Approximate values from a learned model for real and hypothetical materials (not calculations).

compound	symmetry	case	functional	remark	result
Sr3MoN4	Pmn21	Mo vacancy	ML-r2SCAN with HSE06 band edges	further charges may be stable	(0/1-) defect level below the bottom of the conduction band 0.68 eV
AgGa₃Sb	#107	-	ML-r²SCAN	-	speed of sound (transverse waves) 1.63 km/s
C₇HfTa₁₃	#143	-	ML-r²SCAN	-	Debye sound velocity v_D 3.52 km/s
PrCo4As12	Im-3	-	ML-r2SCAN+rVV10	4f moments left out	lowest energy among non-FM spin configurations, referenced to FM 10 meV per magnetic atom
As₃GaO₁₂Ru₂	#35	-	ML-r²SCAN	-	vibrational Helmholtz energy A_vib at 298 K 58 meV atom⁻¹
Mn₅Rh₃	#65	-	ML-r²SCAN	-	reflectance at a wavelength of 650 nm 60.6 %
GeMn₂NSc	#63	-	ML-r²SCAN	-	highest spin moment in any atom-centred sphere 2.81 μ_B
BFH₄Na₂O₄	#129	-	ML-r²SCAN	-	m_h* (ab plane) 5.8 mₑ